Machine-learning estimates (not calculations):

With ML-r²SCAN+rVV10, we obtain for C₁₀H₁₂N₂O₆S₂ (No. 14) a hole mass of 7.1 m_e.
Calculations on arsenene monolayer supported on Td-WTe₂ with ML-r²SCAN+rVV10 with HSE06 band edges (remark: this method failed a lab check) yield an electron barrier of 1.18 eV.
With ML-HSEsol, we obtain for Sr₁₆HgCd₇P₁₆ (No. 1) a formation energy of -1.00 eV/atom.
Calculations on the (11-20) surface of BaZnSi (P-6m2) with ML-DFT (r2SCAN) yield a work function of 2.94 eV.
With ML-r²SCAN+rVV10, we obtain for NaInSe₂(101̄4) covered by cubic La(111) (remark: this method failed a lab check) a work of separation of 1.82 J/m².
Calculations on β-Ga₂O₃/β-Ga₀.₅Al₁.₅O₃, strained to β-Al₁.₂₅In₀.₂₅Ga₀.₅O₃ (010) with an ML model of a dielectric-dependent hybrid + SOC (remark: this method failed a lab check) yield a hole barrier from the first layer into the second of 0.14 eV.
Calculations on CsLaSiSe₄(001) surface (No. 4) (from the bulk band edges) with ML-r²SCAN+rVV10 yield an ionization potential of 3.84 eV.
Calculations on crystalline Hf3Zr on amorphous Al2O3 with 4.5 O/nm² between them with ML-DFT (r2SCAN) (remark: a learned potential made the glass; this method failed a lab check) yield an effective work function of 3.56 eV.
Calculations on the Cd(0001)/LiTaO₃(101̄0) interface with ML-r²SCAN+rVV10 with HSE06 band edges yield an electron barrier of 0.94 eV.
Calculations on CsZnBe₃F₉ (No. 188) (for T = 300 K) with ML-DFT (r2SCAN) yield an isotopically pure lattice thermal conductivity of 1.27 W/(m K).
Calculations on the (010) surface of Al2CoB (Pnma) with ML-DFT (r2SCAN) yield a surface energy of 1.88 J/m2.
Calculations on HgCdSeTe(101̄4) surface (No. 160) with ML-r²SCAN+rVV10 yield a surface energy of 0.37 J/m2.
With ML-r²SCAN and r²SCAN+rVV10, we obtain for LiPSe₃ (No. 12) a static dielectric constant of 10.1.
With ML-hybrid DFT (HSE06), we obtain for CuIn₃P₂Se₂(114) surface (No. 115) (from the bulk band edges) an ionization potential of 5.39 eV.
With ML-HSE06 on a learned potential's paths, we obtain for Sc migration by the vacancy mechanism in Y4ScIn3N8 (R3m) (charge: 3, path: the easiest) a migration barrier of 2.91 eV.
With ML-r²SCAN, quasi-harmonic to first order, we obtain for MgHf₃N₄ (No. 166) a mean linear thermal expansion at 300 K by r2SCAN of 7.8 10⁻⁶/K.
With ML-r²SCAN+rVV10, we obtain for amorphous Ba36Zr36Ta24Al4 oxide (remark: a learned potential made the glass) a formation energy of -3.41 eV/atom.
With ML-DFT (r2SCAN), we obtain for Ba₃SiGe₂Te₃O₁₈ (No. 164) a shear modulus of 56 GPa.
With ML-hybrid DFT (HSE06), we obtain for bromine at the selenium position in AgScP₂Se₆ (No. 163) (remark: further charges may be stable) a transition level above valence band (+1/0) of 1.03 eV.
Calculations on SbP₃O₉ (No. 2) with ML-DFT (r2SCAN) (remark: without LO-TO splitting) yield a highest zone-center phonon of 1325 cm-1.
With ML-HSE06 + SOC, we obtain for InAs₀.₁₈₇₅P₀.₆₈₇₅Sb₀.₁₂₅/In₀.₄₃₇₅Al₀.₅₆₂₅As₀.₄₃₇₅Sb₀.₅₆₂₅, strained to InAs (001) (remark: this method failed a lab check) an electron barrier from the first layer into the second of 0.71 eV.
Calculations on ZnBe₃Se₄(0001) surface (No. 160) with ML-r²SCAN+rVV10 yield an ionization potential of 5.69 eV.
Calculations on Sr₂Ag₆Zn₃ (No. 164) with ML-DFT (r2SCAN) yield a resistivity at 300 K of 17.9 μΩ cm.
Calculations on a GdB₂ contact to 4H-SiC(0001) with ML-DFT (r2SCAN) yield an interface energy of 1.51 J/m².